Machine-learning estimates, not calculations

| Compound | Space group | System | Functional | Remark | Result |
|---|---|---|---|---|---|
| bixbyite Sc2O3 | - | single Sc vacancy as a nearest neighbour of Hf on the Sc sublattice | estimated HSE06 | - | binding energy (positive if they attract) (Hf_Sc(+1) + v_Sc(0) → Hf_Sc–v_Sc(+1)) 0.33 eV |
| 2H-WSe2 | - | single N interstitial as a nearest neighbour of one Zr atom in place of a host W atom | ML-HSE06 | - | binding energy of the neutral pair 2.16 eV |
| CdTe | F-43m | In migration by the interstitial mechanism, zinc-blende, charge +1 | estimated HSE06 | - | long-range migration barrier 0.92 eV |
| orthorhombic Si2N2O | - | Cu_i-H_i pair | estimated HSE06 | shallow levels aren't counted | ε(+2/0) measured down from the conduction band edge 3.99 eV |
| InGaZnO4 | P2/m | Si occupying one In site as a nearest neighbour of one S atom in place of a host O atom, an ordered alloy | ML-HSE06 | - | complex binding energy for total charge +5 -0.43 eV |
| h-BN | P63/mmc | Cu atom at an interstitial site next to interstitial Ni | surrogate HSE06 | shallow levels aren't counted | ε(0/-1) above the valence band maximum 4.2 eV |
| wurtzite ZnO | - | nearest-neighbor pair of substitutional O on the Zn sublattice and Hf substituting for Zn | surrogate HSE06 | - | binding energy with the Fermi level at the valence band's top -1.28 eV |
| baddeleyite-type HfO2 | - | interstitial Cr next to interstitial F | ML-predicted HSE06 | shallow levels aren't counted | thermodynamic charge transition level (-1/-2) from the valence band 5.1 eV |
| silicon | - | complex of the K interstitial and one N atom in place of a host Si atom at nearest-neighbour separation | surrogate HSE06 | - | neutral complex dissociation energy 1.43 eV |
| cubic AlAs | - | Mg in place of one Al atom next to a vacant Al site | estimated HSE06 | shallow levels aren't counted | ε(0/-1) referenced to the valence band edge 0.47 eV |
| wurtzite GaN | - | complex of one C atom in an interstitial position and the O_N substitutional defect at nearest-neighbour separation | ML-predicted HSE06 | shallow levels aren't counted | +3/+2 level, VBM-referenced 0.36 eV |
| bixbyite In2O3 | Ia-3 | complex of iron in place of one indium atom and niobium at an indium site | ML-HSE06 | - | energy released by the reaction Fe_In(0) + Nb_In(+2) → Fe_In–Nb_In(+2) 0.15 eV |
| hafnon (HfSiO4) | - | nearest-neighbor pair of a Fe_i interstitial and Si on the Hf site | ML-predicted HSE06 | - | fixed-charge binding energy (q = -2) 1.62 eV |
| 4H-SiC | P63mc | nearest-neighbour configuration of Bi on the C sublattice and one La atom in place of a host Si atom | estimated HSE06 | shallow levels aren't counted | transition level above valence band (+1/0) 1.06 eV |
| zinc-blende InP | F-43m | Ni on the In sublattice and As on the In sublattice on neighbouring sites | estimated HSE06 | - | fixed-charge binding energy (q = +1) 0.58 eV |
| monoclinic ZrO2 | - | Ba_Zr-Cu_i pair | ML-estimated HSE06 | shallow levels aren't counted | transition level above valence band (0/-1) 2.72 eV |
| zinc-blende ZnS | F-43m | nearest-neighbor pair of interstitial F and P on the S site | ML-estimated HSE06 | - | neutral-state association energy 1.49 eV |
| ZB GaAs | - | Ge on the Ga sublattice directly beside Ca occupying one Ga site | surrogate HSE06 | - | complex binding energy, Ca_Ga(-1) + Ge_Ga(+1) → Ca_Ga–Ge_Ga(0) 0.32 eV |
| β-Si3N4 | - | K on Si's site next to O on N's site | ML-predicted HSE06 | shallow levels aren't counted | transition level above valence band (+2/+1) 0.12 eV |
| low quartz (SiO2) | - | C_O-Li_i complex | ML-HSE06 | - | binding energy (positive if they attract) (C_O(0) + Li_i(+1) → C_O–Li_i(+1)) -0.04 eV |
| hexagonal lanthanum oxide | P-3m1 | interstitial vanadium diffusion, charge state +1 | ML-predicted r²SCAN | - | migration barrier 1.42 eV |
| cubic diamond (C) | - | Ca on C's site next to Sn on C's site | surrogate HSE06 | - | binding energy (positive if they attract) (Ca_C(+2) + Sn_C(0) → Ca_C–Sn_C(+2)) 4.69 eV |
| rutile TiO2 | - | Sn_Ti-Cr_i complex | surrogate HSE06 | - | binding energy for E_F pinned at the host's own trapped hole's level 0.03 eV |
| Hf0.5Zr0.5O2 in hafnia's polar orthorhombic form, with Hf and Zr in alternate (001) planes | - | B-on-Hf substitution paired with the Be-on-Zr substitution at nearest-neighbour distance | ML-predicted HSE06 | - | Fermi-level-dependent binding energy at the conduction band's bottom -0.33 eV |